{"formula": "tetragonal Tb2O2Te (101) on cubic ZnSe (110)", "xc": "ML-r2SCAN+rVV10", "remark": "this method failed a lab check", "interfacial work of separation [J/m^2]": 0.54}
{"formula": "monoclinic MoO2 (010) on monoclinic Ni3Sn4 (20-1), lattice match 4", "xc": "ML-r2SCAN+rVV10", "remark": "this method failed a lab check", "interfacial work of separation [J/m^2]": 1.11}
{"formula": "hexagonal BeO (10-10) on orthorhombic ScAlN2 (010) [wurtzite (10-10)]", "xc": "ML-r2SCAN+rVV10", "remark": "this method failed a lab check", "interfacial work of separation [J/m^2]": 1.51}
{"formula": "tetragonal Ba2Nb5O9 (001) on orthorhombic BaSiN2 (010), lattice match 2", "xc": "ML-r2SCAN+rVV10", "remark": "this method failed a lab check", "interfacial work of separation [J/m^2]": 1.10}